Machine-learning estimates, not calculations

Formula & Space group & System & Functional & Remark & Result \\
\hline
wurtzite GaN & P63mc & phosphorus replacing a nitrogen atom paired with selenium substituting for nitrogen & estimated HSE06 & shallow levels aren't counted & +2/+1 charge-state transition energy above the VBM 0.03 eV \\
rutile GeO2 & - & substitutional Sb on the Ge sublattice beside C replacing an O atom & ML-HSE06 & shallow levels aren't counted & transition level above valence band (0/-1) 2.67 eV \\
2H-WSe2 & P63/mmc & Zn_W-Be_i complex & surrogate HSE06 & shallow levels aren't counted & 0/-2 level, VBM-referenced 0.78 eV \\
c-Si & - & substitutional S on the Si sublattice paired with an extra, interstitial K atom & estimated HSE06 & - & binding energy for S_Si(+1) + K_i(+1) → S_Si–K_i(+2) -0.06 eV \\
diamond & - & P on C's site next to interstitial Cl & ML-predicted HSE06 & shallow levels aren't counted & 0/-1 charge-state transition energy above the VBM 4.86 eV \\
SnO2 & P42/mnm & germanium migration by the vacancy mechanism, rutile, on Sn's site, paired with a vacancy of Sn, charge -4 & ML-predicted r2SCAN & - & rate-limiting migration barrier 2.31 eV \\
Au & Fm-3m & Mg_Au–V_Au pair, fcc & ML-r2SCAN & - & migration barrier 0.62 eV \\
zinc-blende GaAs & F-43m & substitutional nitrogen on the arsenic sublattice paired with a carbon interstitial & ML-predicted HSE06 & - & binding energy of the complex formed via N_As(0) + C_i(+1) → N_As–C_i(+1) 1.24 eV \\
alpha-quartz SiO2 & P3221 & Re on Si's site next to interstitial K & ML-HSE06 & shallow levels aren't counted & ε(+3/+2) referenced to the valence band edge 1.31 eV \\
rhombohedral LiTaO3 & - & B interstitial, q = -1 & estimated r2SCAN & - & migration energy 1.29 eV \\
A-La2O3 & - & C on the O sublattice and the O_i defect side by side & estimated HSE06 & shallow levels aren't counted & (+4/+2) level measured from the valence band maximum 2.69 eV \\
beta-Ga2O3 & C2/m & Be_i defect immediately neighbouring a single C atom replacing O & surrogate HSE06 & - & binding energy for E_F pinned at the conduction band's bottom 2.8 eV \\
litharge-type SnO & - & Ge on interstitial sites in charge state -2 & surrogate HSE06 & - & rate-limiting migration barrier 0.97 eV \\
rock-salt MgO & - & Cu occupying one Mg site and interstitial Li on neighbouring sites & estimated HSE06 & - & binding energy (positive if they attract) (Cu_Mg(+1) + Li_i(+1) → Cu_Mg–Li_i(+2)) -0.19 eV \\
ZnO & P63mc & interstitially diffusing Co with charge +3, wurtzite & estimated HSE06 & - & migration enthalpy 1.35 eV \\
wurtzite BeO & - & Ta on Be's site next to interstitial H & ML-estimated HSE06 & - & complex binding energy, Ta_Be(-1) + H_i(-1) → Ta_Be–H_i(-2) 0.66 eV \\
4H-SiC & - & Mg_Si-Cr_i pair & estimated HSE06 & - & binding energy for all-neutral constituents 4.46 eV \\
monoclinic ZrO2 & P21/c & Nb on Zr's site next to P on Zr's site & ML-estimated HSE06 & - & energy released by the reaction Nb_Zr(-1) + P_Zr(-1) → Nb_Zr–P_Zr(-2) 0.04 eV \\
monoclinic HfO2 & - & Te on O's site next to W on Hf's site & surrogate HSE06 & - & binding energy (positive if they attract) (Te_O(-2) + W_Hf(-1) → Te_O–W_Hf(-3)) 1.7 eV \\
CoSi2 & - & Si-site W with an adjacent Si vacancy, fluorite-type & surrogate r2SCAN & - & migration barrier 2.32 eV \\
germanium & - & P on Ge's site next to Pd on Ge's site & ML-HSE06 & shallow levels aren't counted & 0/-1 charge-state transition energy above the VBM 0.41 eV \\
Si2N2O & - & Sr interstitial carrying total charge +2, orthorhombic & ML-r2SCAN & - & rate-limiting migration barrier 1.16 eV \\
HfZrO4 & - & Si_int carrying total charge -2, ordered ferroelectric & surrogate r2SCAN & - & rate-limiting migration barrier 0.92 eV \\
CuAu-I ordered InGaAs2 & - & O on As's site next to a vacancy of Ga, an ordered alloy & ML-predicted HSE06 & - & reaction energy gain for O_As(+1) + v_Ga(-2) → O_As–v_Ga(-1) 1.54 eV \\